Estimates, from a fitted model

Columns: ML-estimated refractive index; ML-estimated electronic dielectric constant; ML-estimated static dielectric constant
TlBrF6 | 1.6, 2.73, 7.0
Na2SrS2O8 | 1.5, 2.45, 8.9
AuPO4 | 1.9, 3.49, 5.3
DyMoHO5 | 2.0, 3.93, 11.7
Li6MgS4O16 | 1.5, 2.30, 6.1
P212121 K2Sr2Te3O12 | 1.8, 3.16, 11.0
Ca1.99Na0.01Mg0.01Al0.01SiS4 | 2.1, 4.40, 8.8
aluminum indium nitride Al0.18In0.82N (No. 186) | 2.6, 6.1, 11.6
Nd2Se3O12 | 1.7, 3.17, 9.6
Li4Sr(AlO3)2 | 1.7, 2.78, 9.4
Ba5Sb3O12F | 1.8, 3.22, 14.0
terbium hydride TbH3 | 2.8, 7.1, 16.3
Eu2NBr | 2.4, 6.3, 15.2
Rb2TeS2 | 2.4, 4.95, 8.8
Ca3GeTe4 | 3.4, 10.1, 27.4
Mn3Al2(GeO4)3 garnet | 1.9, 3.53, 12.7
potassium aluminum fluoride K9Al2F15 | 1.4, 1.86, 6.2
HgCCl4 | 1.8, 3.23, 6.9
aluminum scandium nitride Al0.46Sc0.54N | 2.5, 6.1, 22.8
Na2H2SO5 | 1.5, 2.16, 5.8
CaBr2(H2O)2 | 1.7, 2.86, 7.1
GeSe0.08S1.92 | 2.3, 5.1, 7.7
P4/nmm LaO0.53F0.47BiS2 | 3.5, 11.6, 65
Pb3(SBr)2 | 2.9, 7.8, 48.8
cesium chromium vanadium oxide CsCrV2O7 (No. 13) | 2.1, 4.16, 10.2
Mn2Al6Ge3O19 | 1.9, 3.43, 9.9
Si0.02Ge0.98O2 (No. 152) | 1.7, 2.88, 6.2
rubidium palladium chloride RbPdCl3 | 1.9, 3.66, 6.3
Sr(HO)2 | 1.6, 2.63, 8.1
BaSn(BO3)2 | 1.8, 3.03, 9.3
Zn0.986Te0.7172S0.0378Sb0.259 | 3.0, 8.5, 11.6
MnGa4O7 | 1.9, 3.35, 9.7